Values estimated by a neural network (not first-principles results):

At the ML-r2SCAN meta-GGA level, AgCu₂F₈Ge (space group P-1) shows a relative change in magnetic moment per unit volumetric strain, (dM/M)/(dV/V) of 0.01.

At the ML-r2SCAN meta-GGA level, Al₃Mn₃Sn₂Zn₂ (space group P4/mmm) shows a relative change in magnetic moment per unit volumetric strain, (dM/M)/(dV/V) of 1.12.

At the ML-r2SCAN meta-GGA level, InNi₅ (space group Cmmm) shows a relative change in magnetic moment per unit volumetric strain, (dM/M)/(dV/V) of 1.43.

At the ML-r2SCAN meta-GGA level, HfTiFe2 (space group P4/mmm) shows a relative change in magnetic moment per unit volumetric strain, (dM/M)/(dV/V) of 8.11.